Values estimated by a neural network for possibly hypothetical materials (not first-principles results):

tetragonal Bi₂DyO₄I in #123; ML-r2SCAN shifted to the HSE06 gap; birefringence at long wavelengths: 0.10
monoclinic LiAlPO₄F in #15; ML-r2SCAN; highest phonon frequency: 1205 cm-1
CeSc8Zn8In7Se21S3 in P-1; ML-r2SCAN+rVV10; distance to the next valence band: 0.47 eV
rhombohedral TmH₃N₃O₆ in #160; ML-r2SCAN; size of hydrostatic d: 1.5 pC/N
MgHgSi2P4 in I-4, Al on Mg's site, in the growth that favours it most; ML-r2SCAN with HSE06 band edges (remark: further charges may be stable); formation energy with Fermi level at valence band top (charge +1): -0.9 eV
tetragonal CoZrSr in #129; ML-r2SCAN; wavelength (dip in reflectance): 517 nm
AgBiWMoO8 in I-4; ML-r2SCAN shifted to the HSE06 gap + SOC; refractive index at long wavelengths: 2.3
monoclinic CdCN₃H₆I₃ in #9; ML-r2SCAN + SOC; r2SCAN gap with the coupling: 3.1 eV
monoclinic RhSi₃P₃ in #4; ML-r2SCAN; vibrational free energy (1000 K): -222 meV/atom
trigonal Pd₄Sn₅Ni₆Cd₅Mn₅ in #156; ML-r2SCAN; lead of parallel spins over the best other order: -1 meV per magnetic atom
tetragonal ordered NiIn₀.₂Ga₀.₈ in #123; ML-r2SCAN; density: 9.1 g/cm³
ScLa3Ru in Pm-3m; ML-r2SCAN; interband ε2 (1.25 eV): 26
hexagonal GaInPt₂Sc₂ in #187; ML-r2SCAN; interband ε2 (1 eV): 22
SiSb2 in Fd-3m, Sn on Sb's site; ML-r2SCAN+rVV10 with HSE06 band edges (remark: further charges may be stable); transition level below conduction band (0/-1): 0.7 eV
orthorhombic C₂H₆S₂ in #43; ML-r2SCAN+rVV10; hole density of states mass: 6 m_e
tetragonal Al₄CrPd₃Ca₂ in #115; ML-r2SCAN; reflectance (633 nm): 70 %